Estimated by a model fitted to DFT

HfO2 (Pca21), interstitial H next to interstitial Na by ML-estimated HSE (remark: shallow levels aren't counted) => transition level below conduction band (+2/0) 2.28 eV